These calculated values have been blurred a little, so none is exact

approximate r2SCAN run on β-Ga2O3, S in interstitial configuration in the +2 charge state finished: hopping barrier for long-range diffusion (along [0 1 0]) = 1.55 eV